Machine-learning estimates, not calculations

crystal & symmetry & system & functional & result \\
\hline
4H-SiC & - & Au_C-In_Si complex & estimated HSE06 & binding energy (positive if they attract) (between neutral defects) 1.83 eV \\
zinc-blende InP & - & Ba on In's site next to P on In's site & ML-estimated HSE06 & binding energy at E_F = mid-gap 1.13 eV \\
HfZrO4 & Pc & Y substituting for Hf next to a single Be atom replacing Zr, an ordered alloy & ML-HSE06 & defect-pair binding energy for Be_Zr(-2) + Y_Hf(-1) → Be_Zr–Y_Hf(-3) -0.03 eV \\
MgO & Fm-3m & Sr replacing a Mg atom next to a N interstitial & estimated HSE06 & binding energy for E_F pinned at the valence band's top 0.13 eV \\
diamond-cubic Ge & Fd-3m & Hf-on-Ge substitution and Sb at a site normally held by Ge on neighbouring sites & estimated HSE06 & neutral-state association energy 0.13 eV \\
monoclinic HfO2 & - & nearest-neighbour pair of the Na_Hf substitutional defect and an extra Co atom between lattice sites & ML-predicted HSE06 & binding energy (positive if they attract) (Na_Hf(-2) + Co_i(+2) → Na_Hf–Co_i(0)) 2.95 eV \\
θ-Al2O3 & - & 1NN complex of an extra Fe atom between lattice sites with substitutional Ag on the Al site & estimated HSE06 & binding energy (positive if they attract) (Ag_Al(-2) + Fe_i(0) → Ag_Al–Fe_i(-2)) 0.54 eV \\
zinc-blende SiGe & - & N on Ge's site next to W on Si's site, an ordered alloy & ML-HSE06 & binding energy evaluated at mid-gap 1.62 eV \\
β-Ga2O3 & - & complex of Cl substituting for O and a Na_i interstitial & ML-estimated HSE06 & neutral binding energy -0.34 eV \\
cubic BN & - & nearest-neighbor pair of O replacing a N atom and a Hf atom occupying a B site & surrogate HSE06 & binding energy for Hf_B(+1) + O_N(+1) → Hf_B–O_N(+2) -0.24 eV \\
tetragonal GeO2 & - & As on O's site next to Ta on Ge's site & surrogate HSE06 & binding energy (positive if they attract) (As_O(+1) + Ta_Ge(+1) → As_O–Ta_Ge(+2)) -0.18 eV \\
zinc-blende CdTe & F-43m & Al replacing a Cd atom paired with B substituting for Cd & ML-estimated HSE06 & equilibrium binding energy at the valence band's top -0.2 eV \\
rutile SnO2 & P42/mnm & interstitial H directly beside substitutional B on the Sn site & ML-HSE06 & neutral complex dissociation energy 3.31 eV \\
hexagonal La2O3 & P-3m1 & nearest-neighbour pair of Fe at an interstitial site and one C atom in place of a host O atom & ML-predicted HSE06 & binding energy with pair and constituents neutral 1.74 eV \\
beta-Si3N4 & - & Mg in place of one Si atom next to Nb substituting for Si & ML-HSE06 & binding energy (positive if they attract) (Mg_Si(-1) + Nb_Si(+1) → Mg_Si–Nb_Si(0)) 0.93 eV \\
diamond cubic Si & - & Fe interstitial adjacent to one Cr atom in place of a host Si atom & surrogate HSE06 & binding energy for Cr_Si(0) + Fe_i(0) → Cr_Si–Fe_i(0) 0.4 eV \\
bixbyite In2O3 & Ia-3 & nearest-neighbour pair of a single Y atom replacing In and W substituting for In & ML-HSE06 & fixed-charge binding energy (q = +3) 0.1 eV \\
rutile TiO2 & - & F_O-La_Ti pair & surrogate HSE06 & pair binding energy (F_O(+1) + La_Ti(+1) → F_O–La_Ti(+2)) 0.19 eV \\
ZrSiO4 & I41/amd & V_Zr defect and substitutional Be on the Si site side by side & estimated HSE06 & reaction energy gain for Be_Si(-2) + v_Zr(0) → Be_Si–v_Zr(-2) 1.11 eV \\
2H-MoS2 & P63/mmc & Y_Mo substitutional defect as a nearest neighbour of the P-on-S substitution & ML-estimated HSE06 & pair binding energy (P_S(-1) + Y_Mo(-1) → P_S–Y_Mo(-2)) -0.48 eV \\
InGaZnO4 & P2/m & P on Zn's site next to Sc on In's site, an ordered alloy & estimated HSE06 & pair binding energy at total charge +3 0.1 eV \\
alpha-quartz SiO2 & P3221 & nearest-neighbour configuration of the Zn-on-Si substitution and Hf occupying one Si site & ML-HSE06 & complex binding energy for total charge +1 0.6 eV \\
wurtzite GaN & - & Mo on Ga's site next to interstitial Cu & ML-estimated HSE06 & binding energy of the complex formed via Mo_Ga(0) + Cu_i(+1) + e⁻ → Mo_Ga–Cu_i(0) 1.01 eV \\
baddeleyite (ZrO2) & - & W in place of one Zr atom beside Ta at a Zr site & surrogate HSE06 & binding energy (positive if they attract) (Ta_Zr(+1) + W_Zr(0) → Ta_Zr–W_Zr(+1)) 0.08 eV \\
zinc-blende ZnSe & - & In_Zn-V_Zn complex & ML-predicted HSE06 & fixed-charge binding energy for In_Zn(+1) + v_Zn(0) → In_Zn–v_Zn(+1) 0.31 eV \\
wurtzite AlN & - & O atom occupying a N site next to O replacing a N atom & ML-estimated HSE06 & binding energy with the Fermi level at the conduction band's bottom 0.33 eV \\
2H-WSe2 & - & complex of a C interstitial and a Se_i interstitial & ML-HSE06 & complex binding energy, C_i(+2) + Se_i(0) → C_i–Se_i(+2) 0.6 eV \\
diamond & - & Nb_C-P_C pair & estimated HSE06 & complex binding energy with E_F at the conduction band's bottom 1.2 eV \\
zinc-blende GaAs & F-43m & La substituting for Ga next to an O atom occupying an As site & ML-estimated HSE06 & association energy for La_Ga(0) + O_As(+1) → La_Ga–O_As(+1) 1.07 eV \\
fluorite CeO2 & - & 1NN complex of a vacant O site with one C atom in place of a host O atom & ML-estimated HSE06 & fixed-charge binding energy (q = -1) 0.77 eV \\
B4 ZnO & - & P_Zn substitutional defect immediately neighbouring a single I atom replacing O & estimated HSE06 & binding energy (Fermi level at the conduction band's bottom) -0.06 eV \\
hafnon, HfSiO4 & - & B substituting for Si paired with substitutional Sr on the Si sublattice & estimated HSE06 & energy lowering upon pairing, B_Si(0) + Sr_Si(+1) → B_Si–Sr_Si(+1) 1.74 eV \\